Rough figures, taken from calculations and perturbed at random

crystal	case	method	binding energy (positive if they attract) (B_N(-1) + C_N(-1) → B_N–C_N(-2)) [eV]
bulk hexagonal BN	first-neighbour pair formed by the C_N substitutional defect and the B-on-N substitution	approximate HSE06	-1.05